- IrSbS in Pbca, N on S's site, in the growth that favours it most: ML-r2SCAN with HSE06 band edges (remark: further charges may be stable) defect formation energy at mid-gap 3.09 eV
- rutile-structured SnO₂(100) covered by Cu₃Au(111): ML-r2SCAN+rVV10 (remark: this method failed a lab check) work of interfacial separation per unit area 1.19 J m⁻²
- GaY₄PSe₂ in P2/m: ML-HSE06 hybrid DFT predicted electronic band gap 0.00 eV
- amorphous Se-Te-As-Sc (41 at.% Te, 5 at.% As and 3 at.% Sc, balance Se): an ML model of a learned potential ρ 4.92 g/cm3
- W₃Mo₃ZrLi₈N₁₂ in P-1: ML-r2SCAN meta-GGA hole effective mass mh* 0.78 m0
- Pb₄Sn₂Hf₃O₁₈ in P4₂/n: ML-r2SCAN meta-GGA ε_elec from r2SCAN 5.39
- amorphous Al₄₈.₅O₉.₃N₄₂.₃: ML-r2SCAN+rVV10 (remark: a learned potential made the glass) E_form -1.66 eV atom⁻¹
- Mo₃GaTa₃O₁₂(10-11) surface in P-31m: ML-r2SCAN meta-GGA ΔE_F* (r2SCAN) -1.55 eV
- Ge₂Si in C2: ML-r2SCAN meta-GGA ΔEf 0.04 eV atom⁻¹
- Sc₂RbTe₄(001) surface in P2/m: ML-r2SCAN meta-GGA work function φ 2.38 eV
- D0a Cu₃Al(100) covered by face-centered cubic Au(111), coincidence cell 2: ML-r2SCAN+rVV10 (remark: this method failed a lab check) interface separation energy 2.80 J m⁻²
- SnO2-terminated cubic perovskite-structured BaSnO₃(001) covered by Pd(001): ML-r2SCAN+rVV10 (remark: this method failed a lab check) work of interfacial separation per unit area 1.84 J m⁻²
- amorphous silicon aluminum oxide (Si₀.₆₃Al₀.₃₇O₁.₈₁₅): ML-HSE06 hybrid DFT (remark: a learned potential made the glass) predicted Eg (with band tails) 5.86 eV
- HgCu₂SiTe₂S₂ in C2, interstitial H (Hᵢ), optimal growth conditions for forming the defect: ML-r2SCAN with HSE06 band edges (remark: further charges may be stable) defect formation energy at mid-gap 1.53 eV
- MgAu2In in Pm, Au and In on each other's sites, charge: 0: ML-r2SCAN meta-GGA total energy change on exchanging the positions of two nearby atoms 0.41 eV
- CuLiO in I4/mmm, substitutional Ru on the Cu site (RuCu), optimal growth conditions for forming the defect: ML-r2SCAN with HSE06 band edges (remark: further charges may be stable) defect formation energy at mid-gap 3.71 eV
- Pt₂PdHf in P4/mmm, neutral Pt monovacancy (VPt), Pt-rich conditions: ML-r2SCAN meta-GGA defect formation energy 2.42 eV
- GaMgCaSr in F-43m: ML-r2SCAN, quasi-harmonic to first order average linear CTE at room temperature (r2SCAN) 22.0 10⁻⁶/K
- Si(001)–TiN interface: ML-r2SCAN with HSE06 band edges (remark: this method failed a lab check) n-type Schottky barrier 0.59 eV
- Pt₆LaGe₃Si(10-10) surface in P-6m2: ML-r2SCAN meta-GGA surface energy σ 1.07 J m⁻²
- manganese silicon diphosphide in I-42d: ML-r2SCANh (remark: without LO-TO splitting) highest phonon wavenumber at q = 0 (without LO–TO splitting) 493 1/cm
- C₈H₁₀K₂Br₂Zn(001) surface in C2/c, from the bulk band edges: ML-HSE06 hybrid DFT ionization potential 6.55 eV
- orthorhombic GeF₂(100)/tetragonal Zr₃GeO₈(001) heterostructure: ML-r2SCAN+rVV10 with HSE06 band edges VBM of GeF₂ relative to Zr₃GeO₈ 1.79 eV
- Sn₇Ce₃ in Cmmm: ML-r2SCAN meta-GGA bulk modulus K 57 GPa
- Rh2BiSb in Pmn21: ML-r2SCAN meta-GGA ħω_p 3.94 eV
- Cc Cu2GeS3(010) on I-42d ZnSnP2(101): ML-r2SCAN+rVV10 with HSE06 band edges VBM of Cu₂GeS₃ relative to ZnSnP₂ 0.00 eV
- GaAs0.375Sb0.625/Al0.625Ga0.375As0.4375Sb0.5625 on InP(001): ML-HSE06 + SOC (remark: this method failed a lab check) VBM of GaAs₀.₃₇₅Sb₀.₆₂₅ relative to Al₀.₆₂₅Ga₀.₃₇₅As₀.₄₃₇₅Sb₀.₅₆₂₅ 0.35 eV
- Na(110) on Ta2O5(110) (B-type pentoxide structure): ML-r2SCAN+rVV10 (remark: this method failed a lab check) work of interfacial separation per unit area 1.17 J m⁻²
- Cd₃Mg₄Te₂S₅ in P4/nmm: ML-G0W0 with spin-orbit coupling predicted electronic band gap 1.88 eV
- Ag₃Y₃Sb₄ in I-43d, Sb monovacancy (VSb): ML-DD-RSH-CAM (remark: further charges may be stable) (0/+) CTL above the VBM 0.61 eV
- CrBe₁₅O₁₆ in P-4m2: ML-r2SCAN+U (remark: without LO-TO splitting) highest phonon wavenumber at q = 0 (without LO–TO splitting) 1018 1/cm
- Zn0.1875Cd0.8125S0.9375Se0.0625/Hg0.6875Cd0.3125S0.8125Te0.1875 on InP(001): ML-HSE06 + SOC (remark: this method failed a lab check) CBM of Hg₀.₆₈₇₅Cd₀.₃₁₂₅S₀.₈₁₂₅Te₀.₁₈₇₅ relative to Zn₀.₁₈₇₅Cd₀.₈₁₂₅S₀.₉₃₇₅Se₀.₀₆₂₅ -0.88 eV